Machine-learning estimates for real and hypothetical materials (not first-principles results)

ML-DFT (r2SCAN) predicts that rhodium containing dissolved hydrogen at 600 kelvin has a segregation free energy at grain boundaries (ΔF$_{seg}$) of -0.38 eV.